crystal	symmetry	functional	reflectance (450 nm) [%]
P₅ScZr₄	R-3m, no. 166	ML-DFT-r2SCAN	39
CrIr₆Mo	P-6m2, no. 187	ML-DFT-r2SCAN	66
Au₃Ca₂Cu₃La₄Sn₉	I4mm, no. 107	ML-DFT-r2SCAN	51
TaW3Pb2C2	P3m1	ML-DFT-r2SCAN	49
CuIrRhSn	P3m1, no. 156	ML-DFT-r2SCAN	49
Pd₂Si (dipalladium silicide)	Fd-3m, no. 227	ML-DFT-r2SCAN	49
Au₄Ca₂Si₃Zn	P-4m2, no. 115	ML-DFT-r2SCAN	50
Hf₄NbNi₅Sn₅	R3m, no. 160	ML-DFT-r2SCAN	51
Pt₆Sb	R-3m, no. 166	ML-DFT-r2SCAN	58
Ag₆CaIn₄	P-6m2, no. 187	ML-DFT-r2SCAN	64
HoRu₂Si	P6₃/mmc, no. 194	ML-DFT-r2SCAN	54
CuGa₂Hf	Pnma, no. 62	ML-DFT-r2SCAN	51
Y4Ti3Zn3Cr3Ir3Pt3	F-43m	ML-DFT-r2SCAN	50
AuBa₄Ga₄Pd₃Sr	C2/m, no. 12	ML-DFT-r2SCAN	42
AgAu₄Li₂₈Zn₇	I4/mmm, no. 139	ML-DFT-r2SCAN	72
Co₄Mo₆N₂Ta₂W	P4/mmm, no. 123	ML-DFT-r2SCAN	58